Learned estimates of DFT results for possibly hypothetical materials (not calculations):

Ca4Tb9Sn5Sb3S29 (No. 121), Sb antisite on the Tb site / ML-HSE (remark: further charges may be stable; 4f levels left out) / transition level above valence band (0/-1) 1.4 eV
AgLuO2 (P63/mmc), Ag vacancy / ML-r²SCAN with HSE06 band edges (remark: further charges may be stable) / transition level above valence band (0/-1) 0.4 eV